# Surrogate-model predictions for materials that may not exist

crystal, symmetry, theory, result
Ga6Pd6Sc, #40, ML-r2SCAN, ΔH_f -0.67 eV/atom
La3Ba2Si3O12F, #176, ML-r2SCAN, hole effective mass 5.8 m0